Machine-learning estimates, not calculations

estimated HSE06 run on SiGe, ordered as zinc blende (the real alloy is random), B_Si-In_Ge pair finished: defect-pair binding energy for B_Si(-1) + In_Ge(-1) → B_Si–In_Ge(-2) = -0.28 eV
ML-predicted HSE06 run on zinc-blende CdTe (F-43m), Br on Te's site next to Y on Cd's site finished: binding energy (positive if they attract) (Fermi level at mid-gap) = -0.18 eV
ML-predicted r2SCAN run on θ-Al2O3, C_Al-V_Al pair [-2] finished: migration barrier = 2.97 eV
ML-HSE06 run on molybdenite (MoS2) (P63/mmc), Mn interstitial directly beside a single Nb atom replacing Mo finished: binding energy associated with Nb_Mo(-1) + Mn_i(+2) → Nb_Mo–Mn_i(+1) = 0.98 eV
ML-predicted HSE06 run on 3C-SiC (F-43m), B on Si's site next to Bi on C's site finished: binding energy associated with B_Si(0) + Bi_C(+2) → B_Si–Bi_C(+2) = 2.45 eV
ML-predicted r2SCAN run on ZnSe, Ga interstitial in the +3 charge state, zinc-blende finished: energy barrier for diffusion (excluding formation) = 1.25 eV
ML-estimated HSE06 run on α-quartz SiO2, boron atom occupying a silicon site beside an As_Si substitution finished: binding energy (positive if they attract) (Fermi level at the valence band's top) = 0.01 eV
ML-HSE06 run on monoclinic ZrO2, complex of a Ba_Zr substitution and a F atom at an interstitial site (remark: shallow levels aren't counted) finished: transition level above valence band (0/-1) = 0.97 eV